Estimates, from a fitted model

Columns: ML-estimated formation enthalpy [eV atom⁻¹]; ML-estimated thermal conductivity λ [W/(cm K)]
PrHg<sub>3</sub>: -0.48, 0.151
Ca3.84Eu0.16Ag0.948Mg: -0.18, 0.273
Li<sub>2</sub>N<sub>2</sub>O<sub>4</sub>: -1.00, 0.0254
Gd0.37Eu0.63O1.4H0.2: -3.26, 0.0241
Mg<sub>4</sub>B: -0.06, 0.74
cubic Lu<sub>2</sub>O<sub>7</sub>S<sub>2</sub> (Fd-3m): -2.56, 0.0344
La<sub>0.2</sub>Eu<sub>0.8</sub>Ho<sub>2</sub>O<sub>4</sub>: -3.78, 0.0235
K<sub>4</sub>N: -0.07, 0.391
La0.04Gd0.96CoO2.968: -2.60, 0.0466
RuH: 0.05, 0.56
Ti<sub>3</sub>CuSeO<sub>10</sub>: -2.28, 0.0266
DyGeBi<sub>6</sub>BO<sub>14</sub>: -1.85, 0.0100
Cs<sub>3</sub>SnBr<sub>7</sub>: -1.57, 0.00424
Ba<sub>2</sub>SF<sub>2</sub>: -3.54, 0.0294
Ti<sub>2</sub>Ge: -0.65, 0.190
EuCoO<sub>3</sub>: -2.42, 0.059
hexagonal InO (P6<sub>3</sub>/mmc): -1.59, 0.220
monoclinic Ga<sub>2</sub>PdF<sub>8</sub> (C2/m): -2.50, 0.0313
Y<sub>11</sub>B<sub>4</sub>O<sub>22</sub>: -3.69, 0.0439
ZrAlAu<sub>2</sub>: -0.65, 0.204
NbAl<sub>0.88</sub>Cu<sub>1.12</sub>: -0.30, 0.171
Si<sub>3</sub>Bi<sub>2</sub>O<sub>9</sub>: -2.48, 0.0241
K4Li2Re3Cl18: -1.46, 0.0090
Rb<sub>9</sub>AlSb<sub>4</sub>: -0.54, 0.0053